Estimates from a network trained on simulations for possibly hypothetical materials (not calculations).

[ML-DFT (r2SCAN)] AuZn3La4 (I4/mmm): Re(ε) at 633 nm = -5.8
[ML-r2SCAN+rVV10 with HSE06 band edges] PrH2(110) (Fm-3m)/FeSe2(010) (Pnnm) (remark: this method failed a lab check; 4f levels left out): hole barrier height = 0.78 eV
[ML-HSE06+SOC] InxGa1−xAs (x = 0.125)/InP heterojunction (substrate: GaAs(001)): predicted band gap E_g of In0.125Ga0.875As = 1.09 eV
[ML-r2SCAN+rVV10] SnTeS (C2/m): ε″ (interband, 0.5 eV) = 2.48
[ML-HSE06+SOC] In0.125Al0.8125Ga0.0625As0.0625P0.9375/InxAl1−xAs (x = 0.125) heterojunction (substrate: GaP(001)): predicted band gap E_g of In0.125Al0.8125Ga0.0625As0.0625P0.9375 = 2.02 eV
[ML-DFT (r2SCAN)] InIr8Pt3 (R3m): LSPR quality factor −ε′/ε″ (λ = 633 nm) = 0.55
[ML-DFT (r2SCAN)] Sr5Y2Pd17 (P3m1), neutral Pd vacancy: ΔM_tot per vacancy = 0.003 Bohr magnetons
[ML-DFT (r2SCAN)] Ag5Au6Ge (Immm): g(E_F) = 0.272 per eV per atom
[ML-r2SCAN shifted to the HSE06 gap] Ba3MgTiWO9 (P63mc): theoretical maximum power conversion efficiency of a 0.5 μm thick solar cell from direct absorption = 0.0 %
[ML-DFT (r2SCAN)] In6NiBa2O12 (R-3c): predicted dE_g^dir/d ln V = -3.02 eV
[ML-DFT (r2SCAN)] CaTi6W2 (P-3m1): ε″ (interband, 1.25 eV) = 32.4
[ML-DFT (r2SCAN)] Tl4Ho5 (P63/mcm): V/N = 27.4 Å³/atom
[ML-r2SCAN+rVV10 with HSE06 band edges] F-43m SiC(110) on Immm CsO(011): conduction band offset E_c(SiC) − E_c(CsO) = -2.03 eV
[ML-DFT (r2SCAN)] Sr2Sc2Ni2B2IrRh (P-6m2): reflectivity (550 nm) = 46.8 %
[ML-DFT (r2SCAN)] Pd6NbAm3 (P21/c): predicted E_g (with SOC) = 0.00 eV
[ML-DFT (r2SCAN)] CoIn8 (I4/mmm): v_l = 2.83 km s⁻¹
[ML-r2SCAN+U] UAgNa2Cl8 (P2/m): m_dh* = 6.3 mₑ
[ML-revTPSS] Co2Mo3AsN (Fd-3m): V/N = 12.0 Å³/atom
[ML-DFT (r2SCAN)] Pd4ZnAlZr2Y2 (P4/mmm): ε″ (interband, 5 eV) = 9.0
[ML-DFT (r2SCAN)] Al4AuNiLa2 (Amm2): ε″ (interband, 1.25 eV) = 30.7
[ML-r2SCAN+rVV10] Re3CN (P-3m1): degree of spin polarisation at the Fermi energy = 1 %
[ML-DFT (r2SCAN)] WMoTm2C4 (C2221): elastic stiffness C44 = 146.9 GPa
[ML-DFT (r2SCAN)] Al3PtMg2CaGe2 (Amm2): elastic stiffness C12 = 53 GPa
[ML-DFT (r2SCAN)] In3Ir2Sr4 (C2/m): product of electrical resistivity ρ and carrier mean free path λ = 28.2 ×10⁻¹⁶ Ω m²